Rough figures, taken from calculations and perturbed at random.

What does approximate HSE give for the metastable (2-/3-) charge transition level below the CBM of a Ga–O defect pair (Ga_Si–O_i) in 4H-silicon carbide (P63mc)? about 1.54 eV.
According to approximate HSE06 + spin-orbit coupling, the energy of segregation from the bulk for P_Si in the film at the a-Ti0.50Si0.50/Si interface (wide sample 7, site 23, coordination: 7 Ti, 2 Si) equals about -0.7 eV.
Entry for the cubic ZnSe(110)/hexagonal WS2(0001) heterojunction: approximate r2SCAN+rVV10 with HSE06 band edges conduction band offset ΔE_c (positive if lower in WS2) = 0.31 eV.
Approximate HSE predicts the binding energy of the complex ((Sn_Si–Te_Si)⁰ from Sn_Si⁰ + Te_Si⁰, positive if bound) for a Sn–Te defect pair (Sn_Si–Te_Si) in silicon to be -0.2 eV.
